Within ML-r2SCAN, quasi-harmonic to first order, orthorhombic B4Pb2Rh4Ru (Fmmm) is found to have a direction-averaged linear expansion coefficient αL(300 K) computed with the r2SCAN functional of 8.8 10⁻⁶/K. Within ML-r2SCAN, quasi-harmonic to first order, cubic Bi2Nb3Te5 (I-43m) is found to have a direction-averaged linear expansion coefficient αL(300 K) computed with the r2SCAN functional of 9.0 10⁻⁶/K. Within ML-r2SCAN, monoclinic Mg2NbPt3Sb3 (Cc) is found to have a direction-averaged coefficient of linear thermal expansion (CLTE) at 300 K of 9.2 10⁻⁶/K. Ba5Ca5Ge2N4 (P21/m) was studied in ML-r2SCAN, where its direction-averaged coefficient of linear thermal expansion (CLTE) at 300 K equals 14.1 10⁻⁶/K. orthorhombic CaO6Pt3 (Pnma) was studied in ML-r2SCAN, quasi-harmonic to first order, where its direction-averaged linear expansion coefficient αL(300 K) computed with the r2SCAN functional equals 6.0 10⁻⁶/K. Within ML-r2SCAN, tetragonal zinc cyanamide (I-42d) is found to have a direction-averaged coefficient of linear thermal expansion (CLTE) at 300 K of 2.1 10⁻⁶/K. Within ML-r2SCAN, quasi-harmonic to first order, orthorhombic BCuHf2Rh5 (Immm) is found to have a direction-averaged linear expansion coefficient αL(300 K) computed with the r2SCAN functional of 8.2 10⁻⁶/K. Within ML-r2SCAN, quasi-harmonic to first order, trigonal BiLi2Na (P-3m1) is found to have a direction-averaged linear expansion coefficient αL(300 K) computed with the r2SCAN functional of 32.1 10⁻⁶/K.